glassy Ta₁₃Hf₁₁.₄Al₈.₁O₆₇.₅
functional: ML-r2SCAN+rVV10
remark: a learned potential made the glass
Young's modulus: 121 GPa

monoclinic Na₂MgGeF₈(001) slab (P2/m), from the bulk band edges
functional: ML-DFT-r2SCAN
ionisation energy: 8.46 eV